Rough figures, taken from calculations and perturbed at random

* α-Al2O3, complex of Mg substituting for Al and a Cu_i interstitial: approximate HSE06 (remark: Mg_Al–Cu_i(+2) can rearrange into a lower defect; Mg_Al–Cu_i can rearrange into a lower defect) pair binding energy at total charge +2 1.51 eV
* wurtzite AlN, one Ge atom in place of a host Al atom as a nearest neighbour of substitutional Zr on the Al site: approximate HSE06 binding energy associated with Ge_Al(+1) + Zr_Al(+1) → Ge_Al–Zr_Al(+2) -0.44 eV
* monoclinic Ga2O3, one Zr atom in place of a host Ga atom with the In_Ga substitutional defect as its nearest neighbour: approximate HSE06 binding energy associated with In_Ga(0) + Zr_Ga(+1) → In_Ga–Zr_Ga(+1) 0.11 eV
* zinc-blende GaAs, complex of copper replacing a gallium atom and selenium at an arsenic site: approximate HSE06 charge-neutral pair binding energy 1.98 eV